Approximate values: calculated results with some random noise added.

Checked the approximate HSE06 metastable (3+/2+) CTL below the CBM for the N-Ga pair (N_O–Ga_Si) in low quartz (SiO₂) (remark: the host may rearrange around Ga_Si–N_O(+3); Ga_Si–N_O(+3) may not be converged) and got 6.4 eV.
System: Zr on Hf's site next to a vacancy of Hf in monoclinic HfO2 (P21/c) (remark: the host may rearrange around Zr_Hf–v_Hf(-1)); functional: approximate HSE06; metastable (−/2−) CTL below the CBM: about 3.61 eV.
The approximate HSE06 prediction for the metastable (3+/2+) CTL below the CBM of the F-Si pair (Fᵢ–Si_C) in 4H-SiC is 2.4 eV.
Approximate HSE06 puts the metastable (2+/+) CTL below the CBM for the vacancy-N pair (V_O–N_O) in polar orthorhombic HfO₂ (Pca2₁, orthorhombic) (remark: a level of N_O–v_O may be missing) at about 4.72 eV.
Method: approximate HSE06; property: metastable (+/0) CTL below the CBM; structure: the La-C pair (La_Hf–C_O) in baddeleyite-type HfO₂; value: 2.35 eV.
With the approximate HSE06 functional, the metastable (3−/4−) CTL below the CBM for the W-La pair (W_Hf–La_Hf) in monoclinic HfO₂ (P2₁/c, monoclinic) (remark: some electrons of La_Hf–W_Hf(-4) may be the host's own) works out to about 0.5 eV.
In approximate HSE06, the metastable (+/0) CTL below the CBM associated with the H-Sn pair (Hᵢ–Sn_In) in CuAu-type GaInAs₂ (an ordered alloy) is about 0.66 eV.
Note on C on O's site in hexagonal La2O3 (P-3m1) (remark: the host may rearrange around C_O(+6); C_O(+6) may not be converged): metastable (6+/5+) CTL below the CBM with approximate HSE06 is 1.76 eV.
If you need the metastable (2−/3−) CTL below the CBM for Al vacancy in rhombohedral LaAlO3 (R-3c), approximate HSE06 gives 4.60 eV.
In the approximate HSE06 description of Hf on In's site next to N on O's site in bixbyite In2O3 (Ia-3) (remark: Hf_In–N_O(+5) has rearranged away from the named sites; Hf_In–N_O(+5) may not be converged), the metastable (5+/4+) CTL below the CBM is about 1.27 eV.
With exchange and correlation described by approximate HSE06, the metastable (+/0) CTL below the CBM for the O-O pair (O_N–O_N) in c-BN is 2.2 eV.
The metastable (−/2−) CTL below the CBM for the N-La pair (N_O–La_Zr) in ZrHfO₄ (Pc, monoclinic, an ordered alloy), according to approximate HSE06, is 3.6 eV.
For Ga on Hf's site next to W on Hf's site in HfZrO4 (Pc, an ordered alloy) (remark: some electrons of Ga_Hf–W_Hf(-7) may be the host's own; Ga_Hf–W_Hf(-7) may not be converged; the host may rearrange around Ga_Hf–W_Hf(-7); a level of Ga_Hf–W_Hf may be missing), we find the approximate HSE06 metastable (6−/7−) CTL below the CBM to be about 0.23 eV.
